Estimates, from a fitted model

Columns: ML-estimated melting temperature [K]; ML-estimated thermal expansion coefficient α [10⁻⁶/K]; ML-estimated heat conductivity [W/(m K)]
Mg2BAgS4 | 1248 6.9 1.15
Rb<sub>2</sub>Si<sub>3</sub>PtO<sub>9</sub> | 1327 12.2 2.56
ScBr<sub>3</sub> | 1009 23.6 1.70
ZnIn | 472 30.6 96
BeSb | 1165 9.9 14.8
HS | 258 30.2 2.67
NbCl<sub>3</sub> | 818 21.6 2.55
Ni<sub>3</sub>Te<sub>4</sub> | 1118 14.4 18.6
TmBr<sub>3</sub> | 1174 23.3 1.31
Ca<sub>0.73</sub>Sr<sub>0.27</sub>F<sub>2</sub> | 1553 19.7 4.12
hexagonal Cd<sub>2</sub>Bi (space group No. 194) | 476 22.6 13.3
YSi<sub>3</sub> | 1356 13.1 19.1
Nd<sub>6</sub>Ni<sub>2</sub>O<sub>11</sub> | 2337 11.7 2.69
Cs<sub>6</sub>Ti<sub>3</sub>GeI<sub>20</sub> | 787 36.8 0.330
HfMn<sub>2</sub>Zn | 1525 13.2 13.9
Zr<sub>0.92</sub>Hf<sub>0.08</sub>C<sub>0.87</sub> | 3429 6.8 26.8